Machine-learning estimates, not calculations

Crystal, Symmetry, Case, Functional, "Binding energy (Fermi level at the host's own trapped hole's level, energy cost of separating the pair) [eV]"
monoclinic O₂Zr, P2₁/c, iodine–tungsten defect pair (I_O–W_Zr), ML-predicted HSE, -0.86